Surrogate-model predictions

cubic strontium selenide (100)/hexagonal gallium nitride (10-10)
functional: estimated r2SCAN+rVV10
work of separation: 0.75 J/m²

cubic rhodium(100)/cubic lithium zinc nitride (110)
functional: estimated r2SCAN+rVV10
remark: this method failed a lab check: work of separation
work of separation: 2.67 J/m²